KNbO3/YLuO3 on KTa0.5Sb0.5O3(001) / an ML model of a dielectric-dependent hybrid + SOC (remark: this method failed a lab check) / CBM of the second layer relative to the first layer: 3.7 eV
La<sub>2</sub>Ir<sub>5</sub>Ge<sub>4</sub> (#69) / ML-r²SCAN / Drude plasma frequency: 3.6 eV
La<sub>0.5</sub>Bi<sub>0.5</sub>Al<sub>0.75</sub>In<sub>0.25</sub>O<sub>3</sub>/KTa<sub>0.25</sub>Nb<sub>0.75</sub>O<sub>3</sub> heterojunction grown on Ba<sub>0.5</sub>Sr<sub>0.5</sub>Sn<sub>0.25</sub>Ge<sub>0.75</sub>O<sub>3</sub>(001) / an ML model of a dielectric-dependent hybrid + SOC (remark: this method failed a lab check) / CBM of the second layer relative to the first layer: -1.7 eV
C<sub>6</sub>H<sub>6</sub>Sb<sub>4</sub>NiS<sub>2</sub> (#19) / ML-HSE / estimated E<sub>gap</sub>: 1.8 eV
ML phosphorene on a NiAl (110) electrode / ML-r2SCAN+rVV10 / unrelaxed work of separation W<sub>sep</sub>: 1.5 J m-2
Rb<sub>6</sub>Se<sub>2</sub>S<sub>2</sub>O<sub>5</sub> (#225) / ML-r2SCAN+rVV10 / m<sub>e</sub>*: 2.4 m0
ruthenium diboride-type OsB<sub>2</sub> (210)–Al (111) interface / ML-r2SCAN+rVV10 (remark: this method failed a lab check) / ideal work of separation: 2.7 J m-2
cubic HfO<sub>2</sub> (110)/BaMg<sub>2</sub>P<sub>2</sub> (0001) / ML-r2SCAN+rVV10 with HSE06 band edges / VBM of the film relative to the substrate: -2.9 eV
amorphous Sb34Ge21Ga18Se27 / an ML model of a learned potential / dens.: 5.3 g/cm^3
Ca<sub>8</sub>AgIn<sub>2</sub> (#12) / ML-r²SCAN / shear elastic modulus: 15 GPa
Ce<sub>3</sub>TaNb<sub>6</sub>In<sub>4</sub>Rh<sub>3</sub> (#156) / ML-r²SCAN / Drude plasma frequency: 1.9 eV
YGa<sub>3</sub>Al<sub>2</sub> (#164) / ML-r²SCAN / Drude plasma frequency: 5.7 eV
VSbO4 (P-1), (110) surface / ML-r²SCAN / ionization energy: 6.2 eV
Al2GeSiTe6 (R3), (21-31) surface, from the bulk band edges / ML-r2SCAN+rVV10 / ionization energy: 5.4 eV
Ru3Ta on amorphous SiO2 / ML-r²SCAN (remark: a learned potential made the glass) / unrelaxed work of separation: 1.2 J m-2
Ba<sub>2</sub>InCrO<sub>5</sub> (#194), diffusion of interstitial Ba, ion charge: 2, path: the easiest / ML-r2SCAN on a learned potential's paths / migration energy barrier: 0.7 eV